Properties predicted by machine learning (not simulated directly):

Calculations on melt-quenched amorphous HfLaBaOxNy (Hf:La:Ba = 41:40:19, O:N = 57:43) with ML-r2SCAN with HSE06's shift (remark: a learned potential made the glass; this method failed a lab check) yield an estimated Tauc bandgap Eg of 3.07 eV.
Calculations on Fm-3m PbS(100) on P-31c Ti6O(0001) with ML-r2SCAN+rVV10 (remark: this method failed a lab check) yield a separation work of 3.06 J/m^2.
Calculations on a-Al55W27Y18 with ML-r2SCAN (remark: a learned potential made the glass) yield a density ρ of 7.08 g/cm3.
Calculations on the (11-1) surface of FrAtCl4 (C2/c) with ML-r2SCAN+D4 yield a γ_surf of 0.14 J/m^2.